Learned estimates of DFT results:

- lead arsenide (Pb4As3) (No. 166): ML-rev-vdW-DF2 formation energy from the elements -0.04 eV atom⁻¹
- InAs0.5P0.5/In0.1875Al0.8125As0.375Sb0.625 on InAs(001): ML-HSE06+SOC (remark: this method failed a lab check) VBO (InAs0.5P0.5 − In0.1875Al0.8125As0.375Sb0.625) -0.24 eV